These calculated values have been blurred a little, so none is exact

compound	symmetry	system	method	double acceptor level (−2/−1) above Ev [eV]
polar orthorhombic HfO2	Pca21	strontium–strontium defect pair (Sr_Hf–Sr_Hf)	approximate hybrid DFT (HSE06)	1.01